Surrogate-model predictions

Calculations on Sc on Hf's site next to interstitial N in HfO2 [Pca21] with ML-predicted HSE yield a pairing energy for Sc(Hf)[0] + N(i)[3+] → (Sc(Hf)–N(i))[3+] (positive = bound) of 1.2 eV.